Output of a DFT surrogate for known or invented materials (not calculations)

When MnGe (P6/mmm) is calculated with ML-DFT-r2SCAN, the Poisson ratio is 0.214.